{"formula": "Mg3N2Sn", "sg": "No. 194", "xc": "ML-DFT (r2SCAN)", "reflectance (450 nm) [%]": 39.2}